Estimates, from a fitted model

# ML-estimated E_g [electron-volts]
In0.32Ga0.68N: 2.3
Cs4BiSb3Se7: 1.0
TbMn1.98Cu0.02O5: 1.3
Lu3B5O12: 7.1
Cd0.4Zn0.6Se: 2.2
HoBN2: 3.4
Cs2AgBi0.88Sb0.12Br6: 2.1
Ni2Gd3Sb3O14: 3.4
Cu0.06Ag0.94I: 2.7
P212121 Be0.95Zn0.05H2O2: 7.0
Pnn2 Li2SnWO6: 3.8
RbCd4In5Se12: 1.7
Tl2NaYbCl6: 3.1
Ba2Cu2ZrS5: 1.4
CdLiSb: 0.62
CsBaAsO4: 5.3
Nd3Mo(ClO2)3: 3.1
LaZnAuSe3: 1.7
EuNiSnS4: 1.5
Cs2Br2IF: 2.8
MgSrO2: 5.8
AgC4Cr4GaS14: 1.7
AgSeN: 1.8
Pm-3m KSnI2Cl: 1.7